Properties predicted by machine learning (not first-principles results):

Task: estimate the ML-r2SCAN+rVV10 with HSE06 band edges result for Fm-3m ZrN(100) on Pm-3m RbGeI3(110) (remark: this method failed a lab check).
Answer: Schottky barrier height for electrons 0.24 eV

Q: What does ML-r2SCAN+rVV10 with HSE06 band edges give for the orthorhombic scandium digermanide (010)/thortveitite-type indium disilicate (110) interface (remark: this method failed a lab check)?
A: The Schottky barrier height for electrons is 0.30 eV.

Task: estimate the ML-r2SCAN+rVV10 with HSE06 band edges result for the tetragonal Zr2Ni (211)/tetragonal tellurium dioxide (101) interface (remark: this method failed a lab check).
Answer: Schottky barrier height for electrons 1.26 eV

Task: estimate the ML-r2SCAN+rVV10 with HSE06 band edges result for the cubic yttrium dodecaboride (100)/half-Heusler YNiSb (110) interface (remark: this method failed a lab check).
Answer: Schottky barrier height for electrons 0.20 eV

Q: What does ML-r2SCAN+rVV10 with HSE06 band edges give for the tetragonal molybdenum disilicide (101)/cubic carbon (110) interface (remark: this method failed a lab check)?
A: The Schottky barrier height for electrons is 4.20 eV.

Task: estimate the ML-r2SCAN+rVV10 with HSE06 band edges result for the orthorhombic chromium monoboride (010)/tetragonal BaCu2O2 (100) interface (remark: this method failed a lab check).
Answer: Schottky barrier height for electrons 0.69 eV

Task: estimate the ML-r2SCAN+rVV10 with HSE06 band edges result for the orthorhombic nickel monosilicide (001)/cubic potassium chloride (100) interface (remark: this method failed a lab check).
Answer: Schottky barrier height for electrons 2.35 eV

Q: What does ML-r2SCAN+rVV10 with HSE06 band edges give for the CsCl-type PrMg (110)/orthorhombic magnesium silicon nitride (010) interface (remark: this method failed a lab check; 4f levels left out)?
A: The Schottky barrier height for electrons is 2.69 eV.

Q: What does ML-r2SCAN+rVV10 with HSE06 band edges give for I41md TaP(001) on P4/nmm ThOTe(001) (remark: this method failed a lab check)?
A: The Schottky barrier height for electrons is -0.16 eV.

Q: What does ML-r2SCAN+rVV10 with HSE06 band edges give for the body-centered cubic tungsten (110)/tetragonal NaMgAs (001) interface (remark: this method failed a lab check)?
A: The Schottky barrier height for electrons is 0.39 eV.

Task: estimate the ML-r2SCAN+rVV10 with HSE06 band edges result for the cubic ScPt (110)/high-temperature barium metasilicate (001) interface (remark: this method failed a lab check).
Answer: Schottky barrier height for electrons 1.17 eV

Task: estimate the ML-r2SCAN+rVV10 with HSE06 band edges result for I4/mcm V5Si3(100) on Fm-3m BaS(100) (remark: this method failed a lab check).
Answer: Schottky barrier height for electrons 0.27 eV

Q: What does ML-r2SCAN+rVV10 with HSE06 band edges give for the face-centered cubic platinum (110)/high-temperature barium germanate (001) interface (remark: this method failed a lab check)?
A: The Schottky barrier height for electrons is 1.82 eV.

Task: estimate the ML-r2SCAN+rVV10 with HSE06 band edges result for the cubic lanthanum tristannide (110)/cubic boron phosphide (110) interface (remark: this method failed a lab check).
Answer: Schottky barrier height for electrons 1.32 eV

Task: estimate the ML-r2SCAN+rVV10 with HSE06 band edges result for the cubic yttrium dihydride (111)/hexagonal tungsten disulfide (0001) interface (remark: this method failed a lab check).
Answer: Schottky barrier height for electrons 0.40 eV

Task: estimate the ML-r2SCAN+rVV10 with HSE06 band edges result for the C49 zirconium disilicide (010)/trigonal GST (0001) interface (remark: this method failed a lab check).
Answer: Schottky barrier height for electrons -0.10 eV

Task: estimate the ML-r2SCAN+rVV10 with HSE06 band edges result for the B2 HoHg (110)/cubic TiPtGe (100) interface (remark: this method failed a lab check; 4f levels left out).
Answer: Schottky barrier height for electrons 0.90 eV

Task: estimate the ML-r2SCAN+rVV10 with HSE06 band edges result for Im-3m Cr(100) on P-62m CaAgAs(0001) (remark: this method failed a lab check).
Answer: Schottky barrier height for electrons 0.14 eV

Task: estimate the ML-r2SCAN+rVV10 with HSE06 band edges result for the hexagonal close-packed osmium (10-10)/cadmium telluride (100) [Fm-3m] interface (remark: this method failed a lab check).
Answer: Schottky barrier height for electrons -0.46 eV

Q: What does ML-r2SCAN+rVV10 with HSE06 band edges give for the tetragonal Ti5Si4 (001)/rhombohedral aluminum carbide (0001) interface (remark: this method failed a lab check)?
A: The Schottky barrier height for electrons is 0.78 eV.

Task: estimate the ML-r2SCAN+rVV10 with HSE06 band edges result for the face-centered cubic gold (111)/NaCl-type sodium iodide (100) interface (remark: this method failed a lab check).
Answer: Schottky barrier height for electrons 2.56 eV

Task: estimate the ML-r2SCAN+rVV10 with HSE06 band edges result for the orthorhombic LaRh (010)/cubic indium arsenide (111)A interface (remark: this method failed a lab check).
Answer: Schottky barrier height for electrons -0.30 eV

Task: estimate the ML-r2SCAN+rVV10 with HSE06 band edges result for the orthorhombic copper monotelluride (001)/orthorhombic Ca3VN3 (001) interface (remark: this method failed a lab check).
Answer: Schottky barrier height for electrons 0.95 eV

Task: estimate the ML-r2SCAN+rVV10 with HSE06 band edges result for P42/mnm Ti2N(110) on I4/mcm KN3(101) (remark: this method failed a lab check).
Answer: Schottky barrier height for electrons 1.81 eV

Task: estimate the ML-r2SCAN+rVV10 with HSE06 band edges result for the tetragonal niobium arsenide (103)/rhombohedral thallium bismuth telluride (01-12) interface, lattice match 3 (remark: this method failed a lab check).
Answer: Schottky barrier height for electrons -0.21 eV

Task: estimate the ML-r2SCAN+rVV10 with HSE06 band edges result for the face-centered cubic gold (111)/monoclinic bismuth diselenide (100) interface (remark: this method failed a lab check).
Answer: Schottky barrier height for electrons 0.39 eV

Q: What does ML-r2SCAN+rVV10 with HSE06 band edges give for the hexagonal Ti2AlC (0001)/cubic magnesium stannide (111) interface (remark: this method failed a lab check)?
A: The Schottky barrier height for electrons is -0.20 eV.

Task: estimate the ML-r2SCAN+rVV10 with HSE06 band edges result for the cubic LaMg (110)/hexagonal indium nitride (10-10) interface, lattice match 2 (remark: this method failed a lab check).
Answer: Schottky barrier height for electrons -0.83 eV

Q: What does ML-r2SCAN+rVV10 with HSE06 band edges give for the hexagonal yttrium disilicide (10-10)/monoclinic ScAl3N4 (010) [wurtzite (11-20)] interface (remark: this method failed a lab check)?
A: The Schottky barrier height for electrons is 1.95 eV.

Task: estimate the ML-r2SCAN+rVV10 with HSE06 band edges result for the face-centered cubic gold (110)/cubic rubidium bromide (100) interface (remark: this method failed a lab check).
Answer: Schottky barrier height for electrons 2.45 eV

Task: estimate the ML-r2SCAN+rVV10 with HSE06 band edges result for the orthorhombic Cu2SnTe3 (010)/orthorhombic LaOS (110) interface (remark: this method failed a lab check).
Answer: Schottky barrier height for electrons 2.08 eV

Q: What does ML-r2SCAN+rVV10 with HSE06 band edges give for the orthorhombic zirconium digermanide (001)/orthorhombic lead bromide (100) interface (remark: this method failed a lab check)?
A: The Schottky barrier height for electrons is 1.05 eV.